README: all listed values are machine-learned estimates of what the stated method would give and should not be cited as calculations or measurements. Some random noise has been added.

For an interface holding Ti at a dose of 3.7e14 cm^-2 between Rh(111) and CaCO3(10-14) (remark: not checked against measurements), the ML-estimated r2SCAN meta-GGA work of separation (relaxed separated slabs minus the joined interface, per unit area, with the impurity on its preferred side) is about 0.9 J/m^2.
At the ML-estimated r2SCAN+rVV10 level, the relaxed work of separation (impurity left on the energetically preferred surface) for RuSi(110) covered first with N at a coverage of 0.69 ML and then with Os(0001) (remark: this method has passed no lab check, and failed one on pairs that react) is 2.49 J/m^2.
When Au(111)/TiN(110) with B at a dose of 1.1e15 cm^-2 between film and substrate (remark: this method has passed no lab check, and failed one on pairs that react) is treated with ML-estimated r2SCAN+rVV10, the relaxed work of separation is 2.4 J/m^2.
Q: What is the ML-estimated r2SCAN meta-GGA impurity-modified work of separation for Ir(001) deposited over 3.0e14 O atoms per square centimetre on LiF(110) (remark: not checked against measurements)? A: 0.37 J/m^2.
System: a film of Cu3Au(111) on Al-terminated Ti2AlN(0001) with 5.0 O atoms per square nanometre at the interface (remark: this method has passed no lab check, and failed one on pairs that react); functional: ML-estimated r2SCAN+rVV10; relaxed film-substrate work of separation: 2.52 J/m^2.
At the ML-estimated r2SCAN+rVV10 level, the film-substrate work of separation (including relaxation, with the impurity remaining on the surface where it is more stable) for an overlayer of Ba(110) on TiN(110) with 5.0 atoms/nm² of Cl at the buried interface (remark: this method has passed no lab check, and failed one on pairs that react) is about 1.65 J/m^2.
The interfacial work of separation (both surfaces relaxed, impurity retained by the one that binds it more strongly) that ML-estimated r2SCAN+rVV10 assigns to a layer of W(110) on a substrate of TiC(001) with 9.5e14 atoms/cm² of C sandwiched between them (remark: this method has passed no lab check, and failed one on pairs that react) is about 3.7 J/m^2.
What does ML-estimated r2SCAN+rVV10 give for the separation energy per unit area (after relaxation, impurity kept on the side that minimizes the energy) of CuPd(110) on PdCoO2(01-12) with B at a dose of 7.7e14 cm^-2 where the two meet (remark: this method has passed no lab check, and failed one on pairs that react)? about 2.5 J/m^2.
Result for a film of Pd(111) on Y2SiO5(001) with a sheet density of 8.3e14 N atoms per cm² at the interface (remark: this method failed a lab check: a work of adhesion's change between two substrates), ML-estimated r2SCAN+rVV10 level, relaxed work of separation (cost per unit area of detaching the film, with the impurity on the more favourable face): about 0.71 J/m^2.
ML-estimated r2SCAN meta-GGA puts the separation energy per unit area (after relaxation, impurity kept on the side that minimizes the energy) for In(101) on C54-type TiSi2(010) with 3.7e14 atoms/cm² of H where the two meet (remark: not checked against measurements) at 1.2 J/m^2.
In the case of the interface between Pb(111) and MgO(110) containing N at a coverage of 0.71 ML (remark: not checked against measurements), the interfacial work of separation (both surfaces relaxed, impurity retained by the one that binds it more strongly) from ML-estimated r2SCAN meta-GGA is 0.31 J/m^2.
The predicted relaxed work of separation (impurity left on the energetically preferred surface) for Sn(100) deposited over 13.5 F atoms per square nanometre on LaGaO3(120) (remark: this method failed a lab check: a work of adhesion's change between two substrates), using ML-estimated r2SCAN+rVV10, is 1.01 J/m^2.
Estimated impurity-modified work of separation for the TiAl(101)/Al-terminated Ti2AlN(0001) interface with C at 0.29 monolayer coverage (remark: not checked against measurements) (ML-estimated r2SCAN meta-GGA): 2.46 J/m^2.
In this work, the interfacial work of separation for Zn(0001) on rutile-type TiO2(110) with S at an areal density of 11.8 nm^-2 trapped beneath the film (remark: not checked against measurements) at the ML-estimated r2SCAN meta-GGA level is 0.84 J/m^2.
ML-estimated r2SCAN+rVV10 predicts the relaxed work of separation (impurity left on the energetically preferred surface) for TaSi2(10-11) coated with Tl(0001), with an amount of Ti equivalent to 1.43 ML at the boundary (remark: this method has passed no lab check, and failed one on pairs that react) to be 2.1 J/m^2.
The table lists the ML-estimated r2SCAN+rVV10 relaxed separation energy per unit area for an overlayer of Co(0001) on CaF2(111) with 3.9 Si atoms per square nanometre at the buried interface (remark: this method failed a lab check: a work of adhesion's change between two substrates) as 0.5 J/m^2.
